According to ML-HSE06, on the structure from r2SCAN+U, Br₄CdLi₂ in #83 has an electronic permittivity of 3.05.

According to an ML model of a dielectric-dependent hybrid + spin-orbit coupling, the BiScO₃/SrₓCa₁₋ₓTiO₃ (x = 0.5) heterojunction, pseudomorphic on LaInO₃(001) (remark: this method failed a lab check) has a hole barrier from the first layer into the second of 0.36 eV.